Surrogate-model predictions for materials that may not exist (not first-principles results):

ML-r2SCAN meta-GGA run on CdHgPdF₁₁ (space group I4/mcm) finished: shear modulus G = 14.3 GPa
ML-r2SCAN+rVV10 with HSE06 band edges run on monoclinic In₆S₇(100) covered by cubic NaI(100) finished: VBM of NaI relative to In₆S₇ = -1.34 eV
ML-r2SCAN meta-GGA run on Rb4Pd3S2 (space group P-3m1), neutral S vacancy, S-rich finished: defect formation enthalpy ΔHf = 3.94 eV
ML-r2SCAN+rVV10 run on amorphous 79.8GeO2·16.6SnO2·3.6In2O3 (remark: a learned potential made the glass) finished: formation energy = -1.68 eV/atom
ML-r2SCAN meta-GGA run on Sr₃As₂P (space group Pnma), (2 0 1) surface plane finished: surface energy γ = 0.66 J/m²
ML-r2SCAN meta-GGA run on ScIrNi₂Ga₄ (space group R3̄m) finished: Drude plasma energy ħΩ_p = 4.38 eV
ML-DFT (PBEsol) run on AlGaFe₁₃W₃ (space group Pmm2) finished: bulk modulus B0 = 237 GPa
ML-r2SCAN meta-GGA run on Ir3Mg on amorphous HfO2 with 2 O/nm² between them (remark: a learned potential made the glass) finished: work of adhesion Wad for rigid separation = 3.23 J/m²